Estimates, from a fitted model

For each compound: ML-estimated volume per atom [Å³]; ML-estimated characteristic Debye temperature [kelvin]
V2FeAg3O7.92S0.08: 12.87 313
Hf0.47Ta0.53B: 11.76 538
Hg2K2H2I4Br2O (#7): 30.9 101
Br10GaLa6: 33.7 167
HfLi2Se4Sr: 23.9 221
Pd4Cu8Yb3: 15.51 251
YI3N2O6: 20.2 172
Fe3Mn (#139): 11.94 451
RbBe2BS3F2: 18.34 331
Fe2KP5S16: 23.3 234
LiMg0.15VCd0.85F6: 12.20 380
NiH6Pt4S6: 14.28 230
Mn3La2Sb4S12: 22.5 251
Mg3Rb5H11: 17.62 310
Ag2SrGeSe4: 25.3 176
Pd3In2Fe2: 15.63 236
Ni2Na7RbO6: 15.37 342
RbTa2PSe10: 27.4 148
Se0.8Te0.2: 27.8 157
Dy2H4La3O12: 12.16 349
V3FeSe10: 22.2 202
LiCsO: 20.0 199
HoB5NiO10: 8.61 765
Mg2TeO4: 13.15 417